Calculated results with some random noise added

* sapphire (alumina), defect pair of C on the O site and the H interstitial: approximate hybrid DFT (HSE06) transition level above valence band (+1/0) 2.8 eV
* 4H-silicon carbide [P6_3mc], defect pair of B on the Si site and a C interstitial: approximate hybrid DFT (HSE06) transition level above valence band (+1/0) 1.88 eV
* monoclinic ZrO2 [P21/c], Ge on Zr's site next to Sr on Zr's site: approximate hybrid DFT (HSE06) binding energy (positive if they attract) (Ge_Zr(0) + Sr_Zr(-2) → Ge_Zr–Sr_Zr(-2)) 0.45 eV
* α-quartz silica [P3_221], defect pair of Zr on the Si site and Zr on the Si site: approximate hybrid DFT (HSE06) transition level above valence band (+1/0) 0.43 eV
* diamond cubic Si [Fd-3m], N on Si's site next to Pt on Si's site: approximate hybrid DFT (HSE06) binding energy (positive if they attract) (between neutral defects) 1.96 eV
* orthorhombic hafnium oxide [Pca2_1], vacancy-mediated F diffusion on the O sublattice, polar orthorhombic, q = +1: approximate hybrid DFT (HSE06) (remark: At the highest saddle the closed shell isn't the lowest electronic state; If the spin changes on the way, to 2 unpaired electrons, the barrier in r2SCAN could be as low as 2.42 eV; If the spin changes on the way, to 2 unpaired electrons, the barrier in HSE06 could be as low as 2.57 eV; In r2SCAN, in the smaller cell, this record's own spin lies at only 1.73 eV at the highest saddle of the path with 2 unpaired electrons) migration barrier (along [0 0 1]) 2.96 eV
* wurtzite gallium nitride, defect pair of P on the N site and a N interstitial: approximate hybrid DFT (HSE06) binding energy (positive if they attract) (P_N(0) + N_i(+1) → P_N–N_i(+1)) 0.42 eV
* HfZrO4 [Pc], Ga on Hf's site next to Sr on Hf's site, an ordered alloy: approximate hybrid DFT (HSE06) (remark: the host may rearrange around Ga_Hf–Sr_Hf(0)) binding energy (positive if they attract) (Ga_Hf(0) + Sr_Hf(0) → Ga_Hf–Sr_Hf(0)) 1.15 eV
* cubic diamond (carbon), defect pair of substitutional As and substitutional P: approximate hybrid DFT (HSE06) (remark: As_C–P_C(0) has rearranged away from the named sites; the host may rearrange around As_C–P_C(0)) transition level below conduction band (+2/0) 1.9 eV
* wurtzite aluminum nitride [P6_3mc], defect pair of B on the Al site and Ca on the Al site: approximate hybrid DFT (HSE06) binding energy (positive if they attract) (B_Al(0) + Ca_Al(-1) → B_Al–Ca_Al(-1)) 0.21 eV
* ZB gallium arsenide, defect pair of Zn on the Ga site and the H interstitial: approximate hybrid DFT (HSE06) binding energy (positive if they attract) (Fermi level at the valence band's top) 0.81 eV
* β-gallium oxide, defect pair of C on the O site and Fe on the Ga site: approximate hybrid DFT (HSE06) (remark: the host may rearrange around C_O–Fe_Ga(+5); C_O–Fe_Ga(+5) may not be converged) transition level above valence band (+5/+3) 1.51 eV
* molybdenite (molybdenum disulfide) [P6_3/mmc], defect pair of P on the S site and a missing Mo atom: approximate hybrid DFT (HSE06) (remark: P_S–v_Mo(-1) can rearrange into a lower defect; P_S–v_Mo can rearrange into a lower defect) binding energy (positive if they attract) (P_S(-1) + v_Mo(0) → P_S–v_Mo(-1)) 0.99 eV
* cubic copper [Fm-3m], vacancy-mediated Ag diffusion on the Cu sublattice, fcc: approximate DFT (r2SCAN) migration barrier (in all three dimensions) 0.49 eV